ML-HSE06 hybrid DFT predicts that O2P(101) surface (Pnma) (from the bulk band edges) has a VBM depth below vacuum of 9.2 eV. ML-HSE06 hybrid DFT gives F4Ga2Te(20-1) surface (C2/c) (from the bulk band edges) a VBM depth below vacuum of 7.0 eV. ML-r²SCAN+U gives Ca4O5Ti(101) surface (Cmcm) (from the bulk band edges) a VBM depth below vacuum of 2.4 eV. ML-r²SCAN+U gives F6MnSrZn(10-11) surface (P312) (from the bulk band edges) a VBM depth below vacuum of 6.3 eV. ML-HSE06 hybrid DFT predicts that the (001) surface of Al3Ge10P3 (Pmm2) (from the bulk band edges) has a VBM depth below vacuum of 4.8 eV. ML-HSE06 hybrid DFT predicts that ZnH6C5O4(010) surface (P2/c) (from the bulk band edges) has a VBM depth below vacuum of 7.9 eV. ML-HSE06 hybrid DFT gives Te2Y(20-1) surface (C2/m) (from the bulk band edges) a VBM depth below vacuum of 5.4 eV. ML-HSE06 hybrid DFT gives Cd4ClHHg3O7(101) surface (P2/m) (from the bulk band edges) a VBM depth below vacuum of 6.7 eV. ML-r2SCAN meta-GGA predicts that CuLuPbS3(100) surface (Cmcm) (from the bulk band edges) has a VBM depth below vacuum of 4.9 eV. ML-r2SCAN meta-GGA gives Bi2O12S3(100) surface (C2/c) (from the bulk band edges) a VBM depth below vacuum of 8.3 eV. ML-r2SCAN meta-GGA gives the (110) surface of CuHfF6 (P-1) (from the bulk band edges) a VBM depth below vacuum of 8.1 eV. ML-r²SCAN+rVV10 gives AlBaNO(010) surface (Cc) (from the bulk band edges) a VBM depth below vacuum of 2.6 eV.